Machine-learning estimates, not calculations

[surrogate DFT-HSE06] 2H-WS2 in P63/mmc, Sc on W's site next to Te on S's site: complex binding energy for (Sc_W–Te_S)[-2] formed from Sc_W[-2] + Te_S[0] (energy cost of separating the pair) = 0.07 eV
[ML-estimated DFT-HSE06] monoclinic ZrO2 in P2_1/c, no. 14, Sr–Fe complex (Sr_Zr–Fe_Zr): complex binding energy for neutral pair from neutral constituents (energy cost of separating the pair) = 0.94 eV